Estimates only: a machine-learned model predicted what each named method would give, and no value below is a calculation or measurement. Some random noise has been added.

ML-estimated r2SCAN dopant segregation energy for interstitial Zr where AuSn meets Si(110) (remark: an idealized interface): -2.23 eV.
Result for an interstitial Zr atom at the plane of contact between Ca5Si3 (relaxed from COD 1525743) and Ge(100) (remark: an idealized interface), ML-estimated r2SCAN level, interfacial dopant segregation energy: -2.2 eV.
The value we adopt for the ML-estimated r2SCAN interface segregation energy of the In-on-Ge substitution at the PtGe2/Ge(111) interface (remark: an idealized interface) is -0.66 eV.
If ML-estimated r2SCAN is used for an interstitial Mn atom sitting between the NiGe film and the Si(110) surface (remark: an idealized interface), the resulting segregation energy (best interface site versus semiconductor bulk, negative values favour pile-up) is -2.4 eV.
For In substituting for Si at an interface site in the VN/Si(111) stack (remark: an idealized interface), we find the ML-estimated r2SCAN best-site segregation energy to be -0.7 eV.
Note on an extra Na atom between lattice sites in the interfacial region of Ru/Ge(110) (remark: an idealized interface): interface segregation energy with ML-estimated r2SCAN is -0.8 eV.
The table lists the ML-estimated r2SCAN segregation energy per dopant atom for the HfGe/Si(111) heterointerface hosting a single Na interstitial (remark: an idealized interface) as about 0.16 eV.
The dopant segregation energy (positive if the dopant prefers the semiconductor interior to every interface site) obtained with ML-estimated r2SCAN for Bi on a host lattice site at the Si(111) face beneath a layer of ScPt (remark: an idealized interface) is -0.8 eV.
[ML-estimated r2SCAN] The interfacial segregation energy (energy at the preferred interface site, taking the semiconductor interior as zero) for an interstitial Ag atom at the ErSi/Si(110) interface (remark: an idealized interface) is -1.3 eV.
Density functional theory with ML-estimated r2SCAN puts the interface segregation energy for an interface between ZrRh3 and Si(100) containing substitutional Sb (remark: an idealized interface) at -1.0 eV.
Note on an interstitial Ni atom at the junction of Ca5Ge3 (relaxed from COD 1525750) and Si(110) (remark: an idealized interface): dopant segregation energy (best interface site relative to the semiconductor interior, negative if the interface is preferred) with ML-estimated r2SCAN is -1.2 eV.
The minimum segregation energy (interface minus semiconductor interior, at the most favourable site) obtained with ML-estimated r2SCAN for the S_Si substitutional defect at the junction of Sb (arsenic type) and Si(110) (remark: an idealized interface) is -1.36 eV.
For a system consisting of Cu at an interstitial site at the buried interface of a-Al2Ti2O7-covered Si(100) (remark: an idealized interface; a learned potential made the glass), the ML-estimated r2SCAN bulk-to-interface segregation energy is -0.17 eV.
In ML-estimated r2SCAN, the segregation energy per dopant atom associated with the Rh2Sb (relaxed from COD 7222905)/Si(100) interface with the Ta interstitial (remark: an idealized interface) is about -2.8 eV.
When the Zr interstitial in the interfacial region of Ti3Cu4/Si(110) (remark: an idealized interface) is treated with ML-estimated r2SCAN, the segregation energy (minimum dopant energy over interface sites minus its energy within the semiconductor) is -2.96 eV.
For Bi substituting for Si placed at the PdSi-on-SiGe(110) interface (remark: an idealized interface), ML-estimated r2SCAN gives the segregation energy per dopant atom as -1.3 eV.
According to ML-estimated r2SCAN, the segregation energy (final minus initial energy as the dopant leaves the semiconductor interior for the best interface site) for the Pd interstitial at the buried interface of WSi2-covered Si(100) (remark: an idealized interface) equals about -1.8 eV.
For reference, the ML-estimated r2SCAN segregation energy (final minus initial energy as the dopant leaves the semiconductor interior for the best interface site) for the Re (hcp)/Si(111) interface with substitutional Sn (remark: an idealized interface) is 0.1 eV.
